amorphous 57.8SnO$_2$–20.5In$_2$O$_3$–21.7ZnO (mol%) by ML-r2SCAN (remark: a learned potential made the glass) -> DC dielectric constant 15.3
amorphous 60.1SiO$_2$–27.3Al$_2$O$_3$–12.6La$_2$O$_3$ (mol%) by ML-r2SCAN (remark: a learned potential made the glass) -> DC dielectric constant 8.8
amorphous 82.4SiO$_2$–17.6Ga$_2$O$_3$ (mol%) by ML-r2SCAN (remark: a learned potential made the glass) -> DC dielectric constant 5.14
amorphous 75Al$_2$O$_3$–25Ga$_2$O$_3$ (mol%) by ML-r2SCAN (remark: a learned potential made the glass) -> DC dielectric constant 9.3
a-Ge$_{0.96}$Nb$_{0.04}$O$_{1.843}$N$_{0.118}$ by ML-r2SCAN (remark: a learned potential made the glass) -> DC dielectric constant 6.43
a-ZnO$_{0.308}$N$_{0.462}$ by ML-r2SCAN (remark: a learned potential made the glass) -> DC dielectric constant 14.5
amorphous 51.5Al$_2$O$_3$–27.3BaO–21.2ZrO$_2$ (mol%) by ML-r2SCAN (remark: a learned potential made the glass) -> DC dielectric constant 11.1
amorphous In49Sn37Ge14 oxide by ML-r2SCAN (remark: a learned potential made the glass) -> DC dielectric constant 14.7
amorphous Si10Ge10Se80 by ML-r2SCAN (remark: a learned potential made the glass) -> DC dielectric constant 7.11
amorphous Al44Co29P27 oxide by ML-r2SCAN (remark: a learned potential made the glass) -> DC dielectric constant 7.36
amorphous Bi72Cr28 oxynitride with 22% N by ML-r2SCAN (remark: a learned potential made the glass) -> DC dielectric constant 24.8
amorphous Ge54Te19Ag27 by ML-r2SCAN (remark: a learned potential made the glass) -> DC dielectric constant 28.6
amorphous 43.4MgO–14.3Li$_2$O–26.3ZnO–16SnO$_2$ (mol%) by ML-r2SCAN (remark: a learned potential made the glass) -> DC dielectric constant 11.3
amorphous N57B43 oxynitride with 46% N by ML-r2SCAN (remark: a learned potential made the glass) -> DC dielectric constant 5.99
a-Ge$_{12}$Se$_{67}$Te$_{21}$ by ML-r2SCAN (remark: a learned potential made the glass) -> DC dielectric constant 13.1
Ge$_{19}$Ga$_{11}$Si$_8$Ta$_{62}$ amorphous alloy by ML-r2SCAN (remark: a learned potential made the glass) -> DC dielectric constant 18.5
amorphous 42ZnO–34MgO–16HfO$_2$–8PbO (mol%) by ML-r2SCAN (remark: a learned potential made the glass) -> DC dielectric constant 14.5
a-Si$_{0.81}$Hf$_{0.19}$O$_{0.8}$N$_{0.8}$ by ML-r2SCAN (remark: a learned potential made the glass) -> DC dielectric constant 8.6
a-C$_{26}$H$_{53}$Si$_{21}$ (1.862 g/cm3) by ML-r2SCAN (remark: a learned potential made the glass) -> DC dielectric constant 5.19
a-Si$_{13}$In$_7$Te$_{45}$Se$_{35}$ by ML-r2SCAN (remark: a learned potential made the glass) -> DC dielectric constant 17.0
amorphous 56.1SiO$_2$–25.2Bi$_2$O$_3$–18.7La$_2$O$_3$ (mol%) by ML-r2SCAN (remark: a learned potential made the glass) -> DC dielectric constant 16.4
amorphous 59.1ZrO$_2$–37.3TiO$_2$–3.6Al$_2$O$_3$ (mol%) by ML-r2SCAN (remark: a learned potential made the glass) -> DC dielectric constant 24.3
amorphous Si91Mg9 oxynitride with 6% N by ML-r2SCAN (remark: a learned potential made the glass) -> DC dielectric constant 4.53
amorphous 82.7TiO$_2$–11.7Sc$_2$O$_3$–5.6SiO$_2$ (mol%) by ML-r2SCAN (remark: a learned potential made the glass) -> DC dielectric constant 26.4